formula & functional & remark & formation energy per atom [eV/atom] \\
\hline
Ge$_{28}$In$_{34}$Se$_{23}$Te$_{15}$ glass & ML-r2SCAN+rVV10 & a learned potential made the glass & -0.19 \\
amorphous Sn71Ge21Hf8 oxide & ML-r2SCAN+rVV10 & a learned potential made the glass & -1.87 \\
glassy Fe$_{74}$B$_{21}$P$_5$ & ML-DFT-r2SCAN & a learned potential made the glass & -0.02 \\
Si$_{74}$Ga$_{15}$B$_{11}$ glass & ML-DFT-r2SCAN & a learned potential made the glass & 0.25 \\
Si$_{0.91}$Zn$_{0.09}$O$_{0.916}$N$_{0.663}$ glass & ML-r2SCAN+rVV10 & a learned potential made the glass & -2.00 \\
amorphous Ti oxynitride with 47% N & ML-r2SCAN+rVV10 & a learned potential made the glass & -2.33 \\
glassy Zr$_{73}$Nb$_{13}$P$_8$Ga$_6$ & ML-DFT-r2SCAN & a learned potential made the glass & -0.21 \\
amorphous Mo76B24 oxide & ML-r2SCAN+rVV10 & a learned potential made the glass & -2.27 \\
73ZnO–27HfO$_2$ glass (mol%) & ML-r2SCAN+rVV10 & a learned potential made the glass & -2.29 \\
amorphous B55Te21W14Ti10 oxide & ML-r2SCAN+rVV10 & a learned potential made the glass & -2.21 \\
Mo$_{17}$As$_{22}$Se$_{15}$Te$_{46}$ glass & ML-r2SCAN+rVV10 & a learned potential made the glass & -0.11 \\
58SiO$_2$–27MgO–15ZnO glass (mol%) & ML-r2SCAN+rVV10 & a learned potential made the glass & -2.81 \\